Surrogate-model predictions

{"compound": "theta-aluminum oxide", "system": "Y_Al-Si_O", "method": "ML-predicted HSE06 hybrid DFT", "remark": "shallow levels aren't counted", "(2+/4+) CTL above the VBM [eV]": 1.99}
{"compound": "4H-silicon carbide", "system": "Na_C-B_C", "method": "estimated HSE06 hybrid DFT", "binding energy E_b ((B_C–Na_C)[2+] formed from B_C[0] + Na_C[2+], energy released on pairing) [eV]": 1.66}
{"compound": "hafnia", "space_group": "Pca2₁, orthorhombic", "system": "Nb_Hf-B_Hf", "method": "ML-predicted HSE06 hybrid DFT", "binding energy E_b (neutral pair from neutral constituents, energy released on pairing) [eV]": 3.27}
{"compound": "wurtzite gallium(III) nitride", "system": "interstitial vanadium neighboring substitutional Be on the Ga site", "method": "ML-predicted HSE06 hybrid DFT", "binding energy E_b ((Be_Ga–vanadiumᵢ)[1+] formed from Be_Ga[1-] + vanadiumᵢ[2+], energy released on pairing) [eV]": 1.95}